ML-r²SCAN+rVV10 gives the (101) surface of BeB2GeAs4 (space group I-42m) a γ<sub>surf</sub> of 1.42 J/m2.
ML-DFT-r2SCAN predicts that the (10-12) surface of AcO(NO3) (space group P-62c) has a γ<sub>surf</sub> of 0.46 J/m2.
ML-r²SCAN+rVV10 gives NaGaTe₂ (102̄) (space group C2/c) a γ<sub>surf</sub> of 0.32 J/m2.
ML-DFT-r2SCAN gives the YHg<sub>2</sub> (20-21) surface (space group No. 194) a γ<sub>surf</sub> of 0.93 J/m2.
ML-r²SCAN+rVV10 predicts that the Ca<sub>2</sub>CdSb<sub>2</sub> (101) surface (space group No. 62) has a γ<sub>surf</sub> of 0.70 J/m2.
ML-DFT-r2SCAN predicts that the ZrSb<sub>2</sub> (0001) surface (space group No. 180) has a γ<sub>surf</sub> of 0.87 J/m2.
ML-DFT-r2SCAN predicts that the Mg<sub>6</sub>Pt (011) surface (space group No. 71) has a γ<sub>surf</sub> of 0.86 J/m2.
ML-DFT-r2SCAN gives the Al<sub>13</sub>Zn<sub>3</sub>FeCo<sub>16</sub> (010) surface (space group No. 8) a γ<sub>surf</sub> of 2.16 J/m2.
ML-DFT-r2SCAN predicts that the (001) surface of NiWO4 (space group P2/c) has a γ<sub>surf</sub> of 1.04 J/m2.
ML-DFT-PBEsol gives the Mn<sub>3</sub>Ti (211) surface (space group No. 223) a γ<sub>surf</sub> of 3.01 J/m2.
ML-DFT-r2SCAN predicts that the Sr<sub>2</sub>Sc<sub>2</sub>O<sub>5</sub> (100) surface (space group No. 61) has a γ<sub>surf</sub> of 1.09 J/m2.
ML-DFT-r2SCAN predicts that the Y<sub>5</sub>AgSi<sub>2</sub> (112) surface (space group No. 140) has a γ<sub>surf</sub> of 1.18 J/m2.
ML-DFT-r2SCAN gives the ScHf<sub>3</sub>S<sub>6</sub> (001) surface (space group No. 12) a γ<sub>surf</sub> of 0.66 J/m2.
ML-DFT-r2SCAN predicts that the (10-14) surface of BiCdIn2O6 (space group R3) has a γ<sub>surf</sub> of 0.80 J/m2.
ML-DFT-r2SCAN predicts that the Ta<sub>48</sub>InSi<sub>15</sub> (1-10) surface (space group No. 1) has a γ<sub>surf</sub> of 2.64 J/m2.
ML-r²SCAN+rVV10 predicts that the Pa<sub>5</sub>Sn<sub>2</sub>Se<sub>2</sub> (111) surface (space group No. 64) has a γ<sub>surf</sub> of 1.32 J/m2.
ML-DFT-r2SCAN predicts that the (111) surface of Li2SrSi (space group Pmmn) has a γ<sub>surf</sub> of 0.65 J/m2.
ML-r²SCAN+rVV10 gives the Ca<sub>2</sub>OS (10-14) surface (space group No. 166) a γ<sub>surf</sub> of 0.66 J/m2.
ML-DFT-r2SCAN gives the Sr<sub>2</sub>LuLaO<sub>6</sub> (111) surface (space group No. 14) a γ<sub>surf</sub> of 0.82 J/m2.
ML-DFT-r2SCAN predicts that the Ac<sub>2</sub>RuO<sub>5</sub> (100) surface (space group No. 87) has a γ<sub>surf</sub> of 0.88 J/m2.
ML-DFT-r2SCAN predicts that the HgScZr<sub>2</sub>N<sub>2</sub> (10-12) surface (space group No. 194) has a γ<sub>surf</sub> of 1.70 J/m2.
ML-DFT-r2SCAN gives the Mn<sub>3</sub>Ag (001) surface (space group No. 59) a γ<sub>surf</sub> of 1.30 J/m2.
ML-DFT-r2SCAN gives the (011) surface of LaTa3O9 (space group P21/m) a γ<sub>surf</sub> of 0.99 J/m2.
ML-r²SCAN+rVV10 predicts that the Au<sub>4</sub>SiP<sub>8</sub> (101) surface (space group No. 88) has a γ<sub>surf</sub> of 0.85 J/m2.